Machine-learning estimates for real and hypothetical materials (not calculations):

[ML-r²SCAN] Ba2O7P2 (Amm2, no. 38): mh* = 4.3 m_e
[ML-r2SCAN+rVV10] BrI7Pb4 (P3m1, no. 156): mh* = 1.46 m_e
[ML-r²SCAN] CaCdO2 (Cm): mh* = 2.05 m_e
[ML-r2SCAN+rVV10] Ba2CaNpS6 (P21/c, no. 14): mh* = 4.4 m_e
[ML-r²SCAN] CuF8Y2 (C2/m, no. 12): mh* = 27.4 m_e
[ML-r2SCAN+rVV10] BeMg2S3 (Imm2, no. 44): mh* = 1.05 m_e
[ML-r2SCAN+rVV10] Sc3CuGeS7 (P63): mh* = 1.18 m_e
[ML-r2SCAN+U+rVV10] B2O6Sn2Zn (F-43m, no. 216): mh* = 2.88 m_e
[ML-r2SCAN+rVV10] C15H12F3Ba3 (P-1, no. 2): mh* = 3.7 m_e
[ML-HSE06 with spin-orbit coupling where it matters, averaged at 300 K, over all directions] Al2GaGe2MgN5 (P1, no. 1): average effective mass of holes with the HSE06 hybrid functional = 0.78 m_e
[ML-HSE06 with spin-orbit coupling where it matters, averaged at 300 K] Ba5Hf2S11 (P42/mnm, no. 136): average effective mass of holes with the HSE06 hybrid functional = 1.37 m_e
[ML-r²SCAN] B16Se15Te (I4/m, no. 87): mh* = 0.98 m_e
[ML-r2SCAN+rVV10] K4SrLi4Ca3Cl16 (P-1): mh* = 6.6 m_e
[ML-r2SCAN+U] dittmarite-type KNiPO4·H2O: mh* = 9.1 m_e
[ML-r²SCAN] Np2NbZnSe3F9 (P31m): mh* = 8.3 m_e
[ML-r²SCAN] Ag3InS3 (P21/c, no. 14): mh* = 1.07 m_e